Estimated by a model fitted to DFT

TaN(10$\bar{1}$0) [P$\bar{6}$2m] deposited on hexagonal LaZn$_5$(10$\bar{1}$0) / surrogate r2SCAN+rVV10 / interfacial work of separation: 3.7 J/m2
cubic NiAl(110) deposited on orthorhombic CrB(021) / surrogate r2SCAN+rVV10 / interfacial work of separation: 4.4 J/m2
La(111) on PtSi(111) (MnP structure) / surrogate r2SCAN+rVV10 (remark: this method has passed no lab check, and failed one on pairs that react) / interfacial work of separation: 3.1 J/m2
hexagonal Co(0001) deposited on cubic Ag(110) / surrogate r2SCAN+rVV10 / interfacial work of separation: 2.4 J/m2